Rough figures, taken from calculations and perturbed at random.

In this work, the lowest energy found relative to the nearest pair (charge +2, 3.96 Å apart) for F on O's site next to F on O's site in rutile TiO2 (P42/mnm) (remark: sensitive to the host's soft mode) at the approximate DFT-r2SCAN level is 0.58 eV.
Evaluating the lowest energy found relative to the nearest pair (charge +2, 4.57 Å apart) for the ($\mathrm{Al_{Zn}}$–$\mathrm{Cl_{O}}$) defect complex in ZnO (zinc monoxide) with approximate DFT-r2SCAN gives -0.84 eV.
Checked the approximate DFT-r2SCAN lowest energy found relative to the nearest pair (charge 0, 4.51 Å apart) for the ($\mathrm{F_{O}}$–$\mathrm{N_{O}}$) defect complex in anatase titanium(IV) oxide (I4$_1$/amd, tetragonal) and got -0.01 eV.
Within the approximate DFT-r2SCAN approximation, the lowest energy found relative to the nearest pair (charge 0, 3.79 Å apart) for Al on Zn's site next to N on O's site in wurtzite ZnO (P63mc) takes the value about 0.22 eV.
With approximate DFT-r2SCAN, the lowest energy found relative to the nearest pair (charge -2, 4.5 Å apart) for Be on Ga's site next to Be on Ga's site in wurtzite GaN (P63mc) is about -0.2 eV.
Going by approximate DFT-r2SCAN, the lowest energy found relative to the nearest pair (charge +1, 3.73 Å apart) for the ($\mathrm{F_{N}}$–$\mathrm{Zn_{Ga}}$) defect complex in GaN (gallium mononitride) should be 0.80 eV.
Question: For the ($\mathrm{Cl_{O}}$–$\mathrm{Zr_{Al}}$) defect complex in α-aluminium oxide, what is the lowest energy found relative to the nearest pair (charge +2, 4.16 Å apart) in approximate DFT-r2SCAN? Answer: 0.08 eV.
Here the lowest energy found relative to the nearest pair (charge 0, 2.95 Å apart) for the ($\mathrm{Ge_{C}}$–$\mathrm{Si_{C}}$) defect complex in cubic diamond (carbon) is given by approximate DFT-r2SCAN as -3.05 eV.
The entry for N on O's site next to Nb on Zr's site in monoclinic ZrO2 (P21/c) records the approximate DFT-r2SCAN lowest energy found relative to the nearest pair (charge 0, 4.63 Å apart) as about 0.48 eV.
Within approximate DFT-r2SCAN, the lowest energy found relative to the nearest pair (charge -4, 4.56 Å apart) for the ($\mathrm{Ti_{Zr}}$–$\mathrm{V_{Zr}}$) defect complex in baddeleyite (zirconium oxide) (remark: Ti_Zr–v_Zr can rearrange into a lower defect) comes to about 0.35 eV.
With exchange and correlation described by approximate DFT-r2SCAN, the lowest energy found relative to the nearest pair (charge +2, 4.06 Å apart) for the ($\mathrm{F_{O}}$–$\mathrm{F_{O}}$) defect complex in ZrSiO$_4$ (zirconium(IV) silicate) (I4$_1$/amd, tetragonal) is 0.20 eV.
Here the lowest energy found relative to the nearest pair (charge -2, 4.27 Å apart) for the ($\mathrm{N_{O}}$–$\mathrm{Y_{Ti}}$) defect complex in anatase (titanium(IV) oxide) is given by approximate DFT-r2SCAN as about -0.2 eV.
The approximate DFT-r2SCAN data give the lowest energy found relative to the nearest pair (charge 0, 4.55 Å apart) for N on O's site next to Sn on In's site in bixbyite In2O3 (Ia-3) as about 0.3 eV.
If you need the lowest energy found relative to the nearest pair (charge 0, 4.52 Å apart) for the ($\mathrm{Mg_{Ga}}$–$\mathrm{O_{P}}$) defect complex in GaP (gallium monophosphide), approximate DFT-r2SCAN gives about 1.14 eV.
The approximate DFT-r2SCAN value of the lowest energy found relative to the nearest pair (charge +2, 4.77 Å apart) for the ($\mathrm{Cl_{S}}$–$\mathrm{F_{S}}$) defect complex in 2H-molybdenum(IV) sulfide (remark: Cl_S–F_S(+2) has its parts in two layers) is 0.05 eV.
According to approximate DFT-r2SCAN, the lowest energy found relative to the nearest pair (charge -4, 4.5 Å apart) for the ($\mathrm{Mg_{Ga}}$–$\mathrm{V_{Ga}}$) defect complex in GaN (gallium mononitride) (remark: Mg_Ga–v_Ga(-4) may not be converged; Mg_Ga–v_Ga can rearrange into a lower defect) equals -0.65 eV.
As for the ($\mathrm{N_{P}}$–$\mathrm{P_{In}}$) defect complex in InP (indium monophosphide), the lowest energy found relative to the nearest pair (charge +2, 4.9 Å apart) with approximate DFT-r2SCAN comes out at about -0.2 eV.
Modelling the ($\mathrm{Al_{Si}}$–$\mathrm{C_{Si}}$) defect complex in Si (elemental silicon) with approximate DFT-r2SCAN, one finds that the lowest energy found relative to the nearest pair (charge -1, 5.45 Å apart) is about 0.4 eV.
